Within ML-r2SCAN+rVV10 with HSE06 band edges, F-43m ErAuSn(110) on R-3 TiNb3O6(10-11) (remark: 4f levels left out) is found to have a valence band lineup (film measured from the substrate) of 1.1 eV.

Within ML-r2SCAN+rVV10, zinc germanium tungsten oxide glass (Ge/(Zn+Ge+W) = 0.25, W/(Zn+Ge+W) = 0.08) (remark: a learned potential made the glass) is found to have a formation energy E_f of -1.7 eV atom⁻¹.

Within ML-DFT (r2SCAN), La2Co3Si (space group R-3m) is found to have an estimated band gap Eg of 0.0 eV.

Within an ML model of a dielectric-dependent hybrid with spin–orbit coupling, the LaScO3/BaTiO3 heterojunction (substrate: PbSnO3(001)) (remark: this method failed a lab check) is found to have a valence band lineup (first layer measured from the second layer) of -0.4 eV.

Within ML-DFT (r2SCAN), tetragonal Ga5NaSe4S4 (space group P-42m, tetragonal) is found to have a static relative permittivity of 9.

Within ML-hybrid DFT (HSE06), a (001)-oriented surface of monoclinic TbO2Cs (space group P21/m, monoclinic) (from the bulk band edges) (remark: 4f levels left out) is found to have a VBM depth below vacuum of 2.7 eV.

PtIn2(111) on a Ti4O5(100) substrate, lattice match 3 was studied in ML-r2SCAN+rVV10 (remark: this method failed a lab check), where its work of separation per unit area equals 1.7 J/m^2.

amorphous Se95Y5 oxynitride with 10% N was studied in ML-DFT (r2SCAN) (remark: a learned potential made the glass), where its energy of formation equals -1.5 eV atom⁻¹.

amorphous Ta48Ti39Si13 oxide was studied in ML-r2SCAN with HSE06's shift (remark: a learned potential made the glass; this method failed a lab check), where its estimated Tauc bandgap Eg equals 4.3 eV.

Within ML-DFT (r2SCAN), Cu3Ru4O12 (space group Im-3) is found to have an elastic shear modulus of 107 GPa.

Within ML-hybrid DFT (HSE06), a (10-11)-oriented surface of trigonal Gd2O3 (space group P-3m1, trigonal) (from the bulk band edges) is found to have a VBM depth below vacuum of 6.7 eV.

Within ML-r2SCAN+rVV10, orthorhombic PdRb2Br2Cl2 (space group Pmm2, orthorhombic) is found to have a formation energy of -1.5 eV atom⁻¹.

Within ML-DFT (r2SCAN), orthorhombic Pt3La2Si5 (space group Ibam, orthorhombic) is found to have a formation energy of -1.1 eV atom⁻¹.

amorphous In64Ga22Al14 oxide was studied in ML-r2SCAN+rVV10 (remark: a learned potential made the glass), where its mass density equals 6.1 g/cm³.

A neutral O vacancy in orthorhombic Ti2GeO6 (space group Ibam, orthorhombic) (O-rich limit) was studied in ML-r2SCAN+rVV10, where its E_form equals 3.9 eV.

Within ML-hybrid DFT (HSE06), monoclinic Al2Na7Sb5 (space group P21/m, monoclinic) is found to have an estimated band gap Eg of 0.8 eV.

AlHoO3/Si was studied in ML-r2SCAN with hybrid band edges (remark: a learned potential made the glass; this method failed a lab check; 4f levels left out), where its conduction band lineup (insulator measured from the semiconductor) equals 1.7 eV.

lanthanum tantalum zirconium oxide glass (Ta/(La+Ta+Zr) = 0.36, Zr/(La+Ta+Zr) = 0.06) was studied in ML-DFT (r2SCAN) (remark: a learned potential made the glass), where its ε(0) equals 22.

Within ML-DD-RSH-CAM, a N substitutional on O in monoclinic BaOHCl (space group Pc, monoclinic) (remark: further charges may be stable) is found to have a (+1/0) thermodynamic transition level above the valence band edge of 3.9 eV.

Within ML-r2SCAN with HSE06's shift, tantalum tungsten oxide glass (W/(Ta+W) = 0.5) (remark: a learned potential made the glass; this method failed a lab check) is found to have an estimated Tauc bandgap Eg of 4.1 eV.

Within ML-r2SCAN with HSE06 band edges, K on Ba's site in Ba(AsF6)F (space group P-1) (in the growth that favours it most) (remark: further charges may be stable) is found to have a defect formation energy with EF halfway between the VBM and CBM of -0.1 eV.

A neutral S vacancy in orthorhombic CdK2SiS4 (space group Pmn21, orthorhombic) (S-rich limit) was studied in ML-r2SCAN+rVV10, where its E_form equals 2.8 eV.

ZnSe/In0.125Ga0.875As0.5625P0.4375 on GaAs(001) was studied in ML-HSE06 with spin–orbit coupling (remark: this method failed a lab check), where its valence band lineup (first layer measured from the second layer) equals -0.7 eV.

glassy Ti-Si-As (23 at.% Si and 13 at.% As, balance Ti) was studied in ML-r2SCAN+rVV10 (remark: a learned potential made the glass), where its elastic modulus (E) equals 147 GPa.

cubic RhNi8Te8 (space group Fm-3m, cubic) was studied in ML-DFT-PBEsol, where its ρ(300 K) equals 42 μΩ·cm.

A (001)-oriented surface of triclinic TiZrBiAgTe6 (space group P1, triclinic) was studied in an ML model of the study of adsorption in HSE06+D4 (starting from r2SCAN's structures), where its HSE06+D4 adsorption energy of hydrogen equals 0.8 eV.

Within ML-hybrid DFT (HSE06), silicon yttrium oxide glass (Si0.79Y0.21O1.895) (remark: a learned potential made the glass) is found to have an estimated band gap (tail states included) of 5.9 eV.

monoclinic OsSbS (space group Cc, monoclinic) was studied in ML-r2SCAN+rVV10 and PBEsol+U, where its static relative permittivity equals 24.

A (10-1)-oriented surface of monoclinic SnGaTm2 (space group P21/m, monoclinic) was studied in ML-RPBE, where its carbon adsorption energy calculated with the RPBE functional equals 2.6 eV.

cubic MgYBO4 (space group Fd-3m, cubic) was studied in ML-r2SCANh, where its estimated band gap Eg equals 5.4 eV.

cubic Nb2MgSr3O9 (space group P23, cubic) was studied in ML-r2SCAN+U, where its mh* equals 4 mₑ.

HfB2(11-20) on an YScO3(100) substrate was studied in ML-r2SCAN+rVV10 (remark: this method failed a lab check), where its work of separation per unit area equals 2.5 J/m^2.